stack of two MoO₃ monolayers by ML-r2SCAN+rVV10 (remark: this method failed a lab check) → reversible work of separation per unit interface area 0.381 J/m²